# ML estimates

compound; theory; remark; result
AlxGa1−xN (x = 0.1875)/In0.0625Al0.1875Ga0.75N heterojunction (substrate: Al0.375Ga0.625N(0001)); ML-HSE06 with spin–orbit coupling; this method failed a lab check; E_c(In0.0625Al0.1875Ga0.75N) - E_c(Al0.1875Ga0.8125N) -0.20 eV
InxGa1−xSb (x = 0.3125)/In0.1875Ga0.8125As0.4375Sb0.5625 heterojunction (substrate: In0.375Ga0.625Sb(001)); ML-HSE06 with spin–orbit coupling; this method failed a lab check; E_c(In0.1875Ga0.8125As0.4375Sb0.5625) - E_c(In0.3125Ga0.6875Sb) -0.33 eV
Cd0.3125Mg0.6875S/In0.3125Ga0.6875As0.125P0.875 on Si0.5Ge0.5(001); ML-HSE06 with spin–orbit coupling; this method failed a lab check; E_c(In0.3125Ga0.6875As0.125P0.875) - E_c(Cd0.3125Mg0.6875S) 0.10 eV
GaAs1−xPx (x = 0.875)/GaAs1−xSbx (x = 0.375) heterojunction (substrate: In0.625Al0.375As(001)); ML-HSE06 with spin–orbit coupling; this method failed a lab check; E_c(GaAs0.625Sb0.375) - E_c(GaAs0.125P0.875) 0.02 eV
HgxCd1−xS (x = 0.625)/In0.4375Al0.375Ga0.1875Sb heterojunction (substrate: In0.25Al0.75Sb(001)); ML-HSE06 with spin–orbit coupling; this method failed a lab check; E_c(In0.4375Al0.375Ga0.1875Sb) - E_c(Hg0.625Cd0.375S) 1.27 eV
MgxZn1−xO (x = 0.375)/AlxGa1−xN (x = 0.3125) heterojunction (substrate: Al0.1875Ga0.8125N(0001)); ML-HSE06 with spin–orbit coupling; this method failed a lab check; E_c(Al0.3125Ga0.6875N) - E_c(Mg0.375Zn0.625O) 0.20 eV
In0.6875Al0.25Ga0.0625P/Ge on Si(110); ML-HSE06 with spin–orbit coupling; this method failed a lab check; E_c(Ge) - E_c(In0.6875Al0.25Ga0.0625P) -0.03 eV
GaAs/InxAl1−xAs (x = 0.9375) heterojunction (substrate: In0.9375Al0.0625As(001)); ML-HSE06 with spin–orbit coupling; this method failed a lab check; E_c(In0.9375Al0.0625As) - E_c(GaAs) -0.13 eV
InxGa1−xAs (x = 0.5)/In0.125Al0.6875Ga0.1875P heterojunction (substrate: GaAs(001)); ML-HSE06 with spin–orbit coupling; this method failed a lab check; E_c(In0.125Al0.6875Ga0.1875P) - E_c(In0.5Ga0.5As) 0.26 eV
Si1−xGex (x = 0.1875)/Si1−xGex (x = 0.53125) heterojunction (substrate: Si(001)); ML-HSE06 with spin–orbit coupling; this method failed a lab check; E_c(Si0.46875Ge0.53125) - E_c(Si0.8125Ge0.1875) 0.13 eV
Si1−xGex (x = 0.1875)/Si1−xGex (x = 0.28125) heterojunction (substrate: Si(110)); ML-HSE06 with spin–orbit coupling; this method failed a lab check; E_c(Si0.71875Ge0.28125) - E_c(Si0.8125Ge0.1875) 0.02 eV
CdS/In0.0625Al0.875Ga0.0625P0.8125Sb0.1875 heterojunction (substrate: InP(110)); ML-HSE06 with spin–orbit coupling; this method failed a lab check; E_c(In0.0625Al0.875Ga0.0625P0.8125Sb0.1875) - E_c(CdS) 0.59 eV
Al0.625Ga0.375As0.8125P0.1875/GaAs heterojunction (substrate: GaP0.625Sb0.375(001)); ML-HSE06 with spin–orbit coupling; this method failed a lab check; E_c(GaAs) - E_c(Al0.625Ga0.375As0.8125P0.1875) -0.23 eV
Ge/AlAs1−xSbx (x = 0.3125) heterojunction (substrate: Si0.5Ge0.5(001)); ML-HSE06 with spin–orbit coupling; this method failed a lab check; E_c(AlAs0.6875Sb0.3125) - E_c(Ge) -0.24 eV
In0.5625Al0.0625Ga0.375P/GaAs heterojunction (substrate: GaAs(110)); ML-HSE06 with spin–orbit coupling; this method failed a lab check; E_c(GaAs) - E_c(In0.5625Al0.0625Ga0.375P) -0.16 eV
In0.0625Al0.5Ga0.4375As/AlAs1−xSbx (x = 0.25) heterojunction (substrate: GaP(110)); ML-HSE06 with spin–orbit coupling; this method failed a lab check; E_c(AlAs0.75Sb0.25) - E_c(In0.0625Al0.5Ga0.4375As) -0.38 eV
InxGa1−xAs (x = 0.4375)/AlxGa1−xAs (x = 0.3125) heterojunction (substrate: GaAs(110)); ML-HSE06 with spin–orbit coupling; this method failed a lab check; E_c(Al0.3125Ga0.6875As) - E_c(In0.4375Ga0.5625As) 0.52 eV
In0.125Al0.625Ga0.25N/MgxZn1−xO (x = 0.0625) heterojunction (substrate: ZnO(0001)); ML-HSE06 with spin–orbit coupling; this method failed a lab check; E_c(Mg0.0625Zn0.9375O) - E_c(In0.125Al0.625Ga0.25N) -0.61 eV
In0.5625Al0.4375As0.75Sb0.25/AlAs1−xSbx (x = 0.5625) heterojunction (substrate: In0.625Al0.375As(001)); ML-HSE06 with spin–orbit coupling; this method failed a lab check; E_c(AlAs0.4375Sb0.5625) - E_c(In0.5625Al0.4375As0.75Sb0.25) 0.46 eV
AlAs0.75P0.25/In0.75Al0.25As on GaAs(001); ML-HSE06 with spin–orbit coupling; this method failed a lab check; E_c(In0.75Al0.25As) - E_c(AlAs0.75P0.25) -0.25 eV
InxGa1−xN (x = 0.1875)/In0.1875Al0.4375Ga0.375N heterojunction (substrate: GaN(10−10)); ML-HSE06 with spin–orbit coupling; this method failed a lab check; E_c(In0.1875Al0.4375Ga0.375N) - E_c(In0.1875Ga0.8125N) 0.43 eV
AlxGa1−xP (x = 0.8125)/InxAl1−xP (x = 0.3125) heterojunction (substrate: GaAs0.5625P0.4375(001)); ML-HSE06 with spin–orbit coupling; this method failed a lab check; E_c(In0.3125Al0.6875P) - E_c(Al0.8125Ga0.1875P) 0.18 eV
AlxGa1−xSb (x = 0.125)/Hg0.125Zn0.375Cd0.5Se0.5625Te0.4375 heterojunction (substrate: InAs(001)); ML-HSE06 with spin–orbit coupling; this method failed a lab check; E_c(Hg0.125Zn0.375Cd0.5Se0.5625Te0.4375) - E_c(Al0.125Ga0.875Sb) -0.51 eV
ZnTe/MgSe1−xTex (x = 0.25) heterojunction (substrate: Zn0.5Cd0.5Se(001)); ML-HSE06 with spin–orbit coupling; this method failed a lab check; E_c(MgSe0.75Te0.25) - E_c(ZnTe) -0.39 eV